Wherever a method is named below, the value is a machine-learned estimate of what it would give, not a calculation or measurement. Some random noise has been added.

Within ML-predicted r2SCAN, the film-substrate work of separation (including relaxation, with the impurity remaining on the surface where it is more stable) for the CuZn(110)/A-type sesquioxide-type La2O3(0001) junction incorporating O at an areal density of 9.6 nm^-2 (remark: not checked against measurements) comes to 0.8 J/m².
For reference, the ML-predicted r2SCAN+rVV10 relaxed separation energy per unit area for Nb(110) in contact with fluorite-type BaF2(110) across an interface containing B at 7.5 atoms per nm² (remark: this method failed a lab check: a work of adhesion's change between two substrates) is about 0.6 J/m2.
Note on a film of Au(111) on Nb2O5(111) (B-type pentoxide structure) with S at 11.9 atoms per nm² at the interface (remark: this method failed a lab check: a work of adhesion's change between two substrates): film-substrate work of separation (including relaxation, with the impurity remaining on the surface where it is more stable) with ML-predicted r2SCAN+rVV10 is about 0.28 J/m².
Turning to the In(101)/N-ended TaN(0001) (tungsten carbide structure) stack with 0.43 ML of S between the layers (remark: this method has passed no lab check, and failed one on pairs that react), the ML-predicted r2SCAN+rVV10 impurity-modified work of separation amounts to 1.4 J/m².
In this work, the relaxed separation energy per unit area for the RuAl(110)/YF3(001) (β-YF3 structure) junction incorporating C at a coverage of 0.57 ML (remark: this method failed a lab check: a work of adhesion's change between two substrates) at the ML-predicted r2SCAN+rVV10 level is about 0.8 J/m².
